Provenance: each value below was estimated by a machine-learned model emulating the named method, and none was calculated or measured. Some random noise has been added.

Property: binding energy Eb for neutral defects (positive means attraction); system: the Ga_La-Nb_i associate in hexagonal La2O3 (P-3m1); ML-HSE06 value: 3.1 eV.
Within the ML-HSE06 approximation, the E_bind for neutral pair from neutral constituents (energy cost of separating the pair) for a nearest-neighbor Mo_Ti–N_O pair in anatase TiO2 takes the value 1.4 eV.
The ML-r²SCAN value of the segregation energy (best interface site versus semiconductor bulk, negative values favour pile-up) for As substituting for Si where Pt₇Cu meets Si(110) (remark: an idealized interface) is -0.9 eV.
In ML-HSE06, the binding energy (positive if they attract) (between neutral defects) associated with substitutional Sb on the O site complexed with the O vacancy in InGaZnO4 (IGZO) (P2/m, ordered alloy structure) is 1.7 eV.
Applied to substitutional N on the Ge site at the interface of PdGe on Ge(001) (remark: an idealized interface), ML-r²SCAN gives the best-site segregation energy (interface minus semiconductor interior) as -1.8 eV.
The ML-r²SCAN interface segregation energy for Ag at an interstitial site at an interface site in the Pb (fcc)/Si(110) stack (remark: an idealized interface) is -2.2 eV.
If ML-r²SCAN is used for interstitial Fe sitting between the TiSi₂ (C54) film and the SiGe(110) surface (remark: an idealized interface), the resulting interfacial segregation energy is -2.2 eV.
Density functional theory with ML-r²SCAN+rVV10 puts the relaxed work of separation (cost per unit area of detaching the film, with the impurity on the more favourable face) for an interface holding a sheet density of 1.2e15 Zr atoms per cm² between Ni(111) and NiGe(210) (remark: this method has passed no lab check, and failed one on pairs that react) at about 3.6 J m⁻².
For a system consisting of Cu(111) deposited over C impurities at 1.4e15 cm⁻² on TaSi₂(0001) (remark: not checked against measurements), the ML-r²SCAN work of separation (relaxed, with the impurity staying on whichever surface gives the lower energy) is 2.0 J m⁻².
Note on the Sb-on-Ge substitution at the interface of Ge(111) with an overlayer of YC₂ (relaxed from COD 1532420) (remark: an idealized interface): best-site segregation energy with ML-r²SCAN is -1.2 eV.
The ML-r²SCAN prediction for the segregation energy per atom (most stable interface position minus a position inside the semiconductor) of an interstitial N atom where Mo meets Ge(001) (remark: an idealized interface) is about -2.5 eV.
For H on O's site next to interstitial Li in MgO (Fm-3m), the pairing energy (neutral defects, positive means attraction) at the ML-HSE06 level of theory is 2.77 eV.
The value we adopt for the ML-HSE06 capture energy (drop in energy on adding one neutral interstitial to the neutral cluster) of a vacancy whose nearest neighbours include one Mg in Si (silicon) with a single Mo interstitial attached is about 2.58 eV.
Going by ML-HSE06, the neutral-interstitial binding energy for interstitial Al bound to a vacant site bordered by three In in substitutional positions in diamond-cubic Ge (Fd-3m) should be about 2.3 eV.
